Surrogate-model predictions

When a nearest-neighbor pair of a F atom at an interstitial site and Hf substituting for C in 4H-SiC is calculated with ML-HSE06, the complex binding energy, Hf_C(+2) + F_i(-1) → Hf_C–F_i(+1) is 2.19 eV.

When a complex of interstitial H and the Ti_Hf substitutional defect at nearest-neighbour separation in monoclinic HfO2 is calculated with ML-predicted HSE06, the pair binding energy (Ti_Hf(-1) + H_i(+1) → Ti_Hf–H_i(0)) is 0.57 eV.

We ran ML-HSE06 on a complex of an extra, interstitial Cl atom and a H interstitial in alpha-Al2O3 (R-3c) and found that its fixed-charge binding energy for Cl_i(+2) + H_i(+1) → Cl_i–H_i(+3) is -0.2 eV.